Calculated results with some random noise added

Within approximate HSE06, an In atom occupying a Sn site paired with an extra, interstitial H atom in rutile SnO2 is found to have a complex binding energy with E_F at mid-gap of 0.61 eV.

Al on the Ga site next to substitutional S on the O sublattice in β-Ga2O3 was studied in approximate HSE06 (remark: the host may rearrange around Al_Ga–S_O(+4); S_O(+4) may not be converged; the host may rearrange around S_O(+4)), where its binding energy (positive if they attract) (Al_Ga(0) + S_O(+4) → Al_Ga–S_O(+4)) equals 0.12 eV.